These calculated values have been blurred a little, so none is exact

Compound	Space group	System	Method	Result
o-HfO2	Pca2_1	Ti(Hf) defect	approximate HSE06	(2−/−) CTL above the VBM 5.2 eV
corundum (Al2O3)	-	N(O)–Ge(Al) complex	approximate HSE06	(2−/0) CTL above the VBM 6.04 eV
ordered Hf0.5Zr0.5O2	Pc	W(Hf)–Sc(Hf) complex, alloy with ordered site occupancy	approximate HSE06	(−/0) CTL above the VBM 3.56 eV
wurtzite AlN	P6_3mc	S(N)–Hf(Al) complex	approximate HSE06	(+/2+) CTL above the VBM 4.27 eV